Estimated by a model fitted to DFT

1. 4H-silicon carbide (#186), complex of Ag on the C site and antisite C on the Si sublattice: surrogate HSE06 hybrid DFT (remark: shallow levels aren't counted) transition level ε(1+/0) measured from the VBM 0.96 eV
2. HfO2 (Pca21), W on Hf's site next to Zr on Hf's site: surrogate HSE06 hybrid DFT (remark: shallow levels aren't counted) transition level ε(3−/4−) measured from the VBM 5.4 eV